Machine-learning estimates, not calculations

| formula | space group | case | theory | migration barrier [eV] |
|---|---|---|---|---|
| Si | Fd-3m | interstitial Ti in the -1 charge state, diamond-cubic | ML-r2SCAN | 1.83 |